Estimates, from a fitted model

# ML-estimated C_11 [GPa]; ML-estimated mean atomic volume [Å³]; ML-estimated Debye θ [kelvins]; ML-estimated formation enthalpy [eV/atom]
TeMo2O8 is 100 13.69 294 -1.71
Al3Ru4 is 350 13.56 469 -0.55
Mg$_{0.9}$AuI$_{0.1}$ (Pm$\bar{3}$m) is 120 18.52 213 -0.53
Na6CdO4 is 100 14.47 404 -1.47
Zr$_{0.85}$Hf$_{0.15}$C$_{0.94}$ (Fm$\bar{3}$m) is 470 13.17 669 -1.08
Ga$_4$RhLuGe$_2$ is 160 17.90 287 -0.53
Be$_{1.99}$Zn$_{0.01}$SiO$_4$ is 340 8.81 929 -3.14
Mg$_{0.96}$Mn$_{0.04}$O$_2$H$_2$ (P$\bar{3}$m1) is 160 8.19 568 -1.89
MoK$_2$F$_6$ is 46 15.68 279 -2.92
Ga$_{1.8}$Sb$_{0.2}$O$_3$ is 240 11.09 502 -2.15
Dy$_{0.16}$Zn$_{2.44}$Cu$_{0.25}$O$_4$ (Fd$\bar{3}$m) is 220 10.93 458 -1.50
AuSmSe$_2$ is 100 24.8 174 -1.30
Ba$_3$GeMo$_3$ is 57 29.1 171 -0.12
Mo3Sb3.53Te3.47 is 170 23.3 273 -0.23
Cs3CaBr3Cl2 is 34 39.0 146 -2.35
Mg$_{0.99}$K$_{0.01}$O$_2$H$_2$ is 160 8.26 587 -1.92